Estimated by a model fitted to DFT

At the surrogate r2SCAN+rVV10 level, the Ta$_{4}$N$_{5}$ (100) (I4/m)/LiPd (10$\bar{1}$1) (P$\bar{6}$m2) interface shows a work of separation of 2.34 J/m².
At the surrogate r2SCAN+rVV10 level, the MnPt (110) (P4/mmm)/La (0001) (P6$_{3}$/mmc) interface shows a work of separation of 3.07 J/m².
According to surrogate r2SCAN+rVV10, Pm-3m KHgF3(110) on F-43m SiC(110) has a work of separation of 3.84 J/m².
At the surrogate r2SCAN+rVV10 level, the Ni$_{3}$N (10$\bar{1}$1) (P6$_{3}$22)/BaZrO$_{3}$ (100) (Pm$\bar{3}$m) interface (remark: this method failed a lab check: work of separation) shows a work of separation of 2.39 J/m².
According to surrogate r2SCAN+rVV10, Fm-3m ScSb(100) on Pa-3 RuTe2(100) (remark: this method failed a lab check: work of separation) has a work of separation of 0.63 J/m².
According to surrogate r2SCAN+rVV10, I-42d CuAlSe2(101) on R-3m YOF(01-12) has a work of separation of 0.85 J/m².
According to surrogate r2SCAN+rVV10, the Pt$_{6}$Si$_{5}$ (001) (P2$_{1}$/m)/FePt (100) (P4/mmm) interface has a work of separation of 4 J/m².
At the surrogate r2SCAN+rVV10 level, P4/mmm TiAlN2(110) [rock salt (100)] on Fm-3m Cu(110) shows a work of separation of 1.88 J/m².
According to surrogate r2SCAN+rVV10, the Fe$_{2}$B (001) (I4/mcm)/Ru$_{2}$Si (010) (Pnma) interface has a work of separation of 4.67 J/m².
At the surrogate r2SCAN+rVV10 level, the MgPd (111) (Pm$\bar{3}$m)/Ho (0001) (P6$_{3}$/mmc) interface shows a work of separation of 3.18 J/m².
At the surrogate r2SCAN+rVV10 level, the PdAs$_{2}$ (110) (Pa$\bar{3}$)/Fe (110) (Im$\bar{3}$m) interface shows a work of separation of 2.8 J/m².
At the surrogate r2SCAN+rVV10 level, Fm-3m VN(100) on P-6m2 MoP(10-10) shows a work of separation of 1.78 J/m².
According to surrogate r2SCAN+rVV10, the CaTi$_{2}$O$_{4}$ (010) (Cmcm)/Cu$_{2}$CdSiS$_{4}$ (110) (Pmn2$_{1}$) interface (remark: this method failed a lab check: work of separation) has a work of separation of 1.4 J/m².
At the surrogate r2SCAN+rVV10 level, Pm-3m Ni3Si(110) on Pa-3 MgTe2(110) (remark: this method failed a lab check: work of separation) shows a work of separation of 2.4 J/m².
According to surrogate r2SCAN+rVV10, the Mo (111) (Im$\bar{3}$m)/RbErS$_{2}$ (0001) (R$\bar{3}$m) interface (remark: this method failed a lab check: work of separation) has a work of separation of 0.38 J/m².
According to surrogate r2SCAN+rVV10, the W$_{5}$Si$_{3}$ (101) (I4/mcm)/Mo$_{2}$B (211) (I4/mcm) interface has a work of separation of 4.85 J/m².